Approximate values from a learned model for real and hypothetical materials

Formula  Functional  Remark  Ec − EF at the interface [eV]
NaCl(100) covered by SrRuO3(010), fit 2  ML-r2SCAN+rVV10 with HSE06 band edges  this method failed a lab check  3.2
P63/mmc TaS2(0001) on R-3 ZnSnF6(01-12), fit 2  ML-r2SCAN+rVV10 with HSE06 band edges  this method failed a lab check  0.6